Crystal; Space group; System; Theory; Remark; Result
GaN with an a-Nb0.8Sc0.2O2.3 overlayer; -; -; ML-r2SCAN with hybrid band edges; "a learned potential made the glass; this method failed a lab check"; electron barrier height 0.95 eV
silicon-arsenic-tellurium-selenium glass (15 at.% Si, 11 at.% As, 44 at.% Te and 30 at.% Se); -; -; ML-r2SCAN+D3; a learned potential made the glass; estimated electronic band gap ignoring tail states 1.32 eV
zinc diarsenide (ZnAs2); P43212; Si_As; ML-DD-RSH-CAM; further charges may be stable; (0/-) thermodynamic transition level above the valence band edge 0.47 eV
Ni3GeO5; I4/mcm; -; ML-r²SCAN; -; shear modulus μ 78 GPa
calcium dicarbide (CaC2); I4/mmm; (101) slab, from the bulk band edges; ML-r²SCAN; -; VBM depth below vacuum 4.87 eV
ruthenium diboride-structured RuB2(110) with a CoAl(110) overlayer; -; -; ML-r2SCAN+rVV10; this method failed a lab check; work of separation (WoS) 4.02 J m-2
Al6Ni4La; P-6m2; -; ML-r²SCAN; -; estimated E_gap 0.00 eV
Hf4Ir3Si; R32; -; ML-HSE06; -; estimated E_gap 0.00 eV